Surrogate-model predictions

Q: What does estimated r²SCAN+rVV10 give for GdAlO3(100) covered by Ta2N(10-10) (remark: this method failed a lab check: work of separation)?
A: The W_sep is 2.45 J/m².

Task: estimate the estimated r²SCAN+rVV10 result for PrMg(100) covered by Be(0001).
Answer: W_sep 2.34 J/m²

Task: estimate the estimated r²SCAN+rVV10 result for InP(110) covered by CoAl(100) (remark: this method failed a lab check: work of separation).
Answer: W_sep 3.78 J/m²

Task: estimate the estimated r²SCAN+rVV10 result for LiH(100) covered by CuSe2(101) (remark: this method failed a lab check: work of separation).
Answer: W_sep 0.51 J/m²

Task: estimate the estimated r²SCAN+rVV10 result for P4/mmm FePt(001) on Fm-3m Co2MnSn(111).
Answer: W_sep 4.97 J/m²

Task: estimate the estimated r²SCAN+rVV10 result for Fm-3m Ag(111) on P21/m PbTi3O7(001) (remark: this method failed a lab check: work of separation).
Answer: W_sep 0.78 J/m²

Q: What does estimated r²SCAN+rVV10 give for NbB(111) covered by AlB2(10-11)?
A: The W_sep is 3.79 J/m².

Q: What does estimated r²SCAN+rVV10 give for RbLaO2(10-14) covered by ScPdSb(110)?
A: The W_sep is 0.9 J/m².

Q: What does estimated r²SCAN+rVV10 give for Fm-3m Pt(111) on I41md TaAs(001)?
A: The W_sep is 5.87 J/m².

Task: estimate the estimated r²SCAN+rVV10 result for Ti(0001) covered by Mo2C(101).
Answer: W_sep 5.23 J/m²

Task: estimate the estimated r²SCAN+rVV10 result for TiAl(101) on ZrSi(210) (FeB structure) (remark: this method has passed no lab check, and failed one on pairs that react).
Answer: W_sep 3.1 J/m²

Task: estimate the estimated r²SCAN+rVV10 result for I-42d CuInSe2(103) on I-42m Cu2CdSnS4(103).
Answer: W_sep 1.34 J/m²

Q: What does estimated r²SCAN+rVV10 give for Fm-3m Yb(110) on Fm-3m HfB12(110)?
A: The W_sep is 3.77 J/m².

Q: What does estimated r²SCAN+rVV10 give for ScPt(110) covered by InBi(001)?
A: The W_sep is 1.13 J/m².

Q: What does estimated r²SCAN+rVV10 give for t-HfO2(001) covered by TiSe2(0001) (remark: this method failed a lab check: work of separation)?
A: The W_sep is 0.32 J/m².

Q: What does estimated r²SCAN+rVV10 give for MoN(11-20) covered by Bi4Se3(0001)?
A: The W_sep is 1.74 J/m².

Q: What does estimated r²SCAN+rVV10 give for AgMg(110)/SrSnO3(001) (orthorhombic perovskite structure) (remark: this method failed a lab check: a work of adhesion's change between two substrates)?
A: The W_sep is 2.02 J/m².

Q: What does estimated r²SCAN+rVV10 give for Mg(0001) on MoB(110) (α-MoB structure) (remark: this method has passed no lab check, and failed one on pairs that react)?
A: The W_sep is 2.52 J/m².

Q: What does estimated r²SCAN+rVV10 give for Os(0001)/Si-ended La2SiO5(010) (X1 oxyorthosilicate structure) (remark: this method failed a lab check: a work of adhesion's change between two substrates)?
A: The W_sep is 1.14 J/m².

Q: What does estimated r²SCAN+rVV10 give for Ti4O5(001) covered by Al(100)?
A: The W_sep is 1.64 J/m².

Q: What does estimated r²SCAN+rVV10 give for LiTl(110) covered by Rh2P(111)?
A: The W_sep is 2.07 J/m².

Q: What does estimated r²SCAN+rVV10 give for AlAs(100) covered by ScSe(100) (remark: this method failed a lab check: work of separation)?
A: The W_sep is 1.35 J/m².

Task: estimate the estimated r²SCAN+rVV10 result for Cu(111)/V2C(111) (ζ-Fe2N structure) (remark: this method has passed no lab check, and failed one on pairs that react).
Answer: W_sep 3.16 J/m²

Task: estimate the estimated r²SCAN+rVV10 result for Ni3Sn4(100) covered by Au(110).
Answer: W_sep 2.68 J/m²